Neural-network predictions for possibly hypothetical materials

- 9R-CsNiF3, 300 K: ML-r²SCAN+U coherence contribution to lattice thermal conductivity in percent 9.3
- DyYSnN2O2 [P-3m1], 300 K: ML-DFT-r2SCAN coherence contribution to lattice thermal conductivity in percent 1.7
- Na5Tb4Hf4O16F [I-4], 300 K: ML-DFT-r2SCAN coherence contribution to lattice thermal conductivity in percent 36.8
- CsYMo2O8 [P2/c], 300 K: ML-r²SCAN+U coherence contribution to lattice thermal conductivity in percent 26.3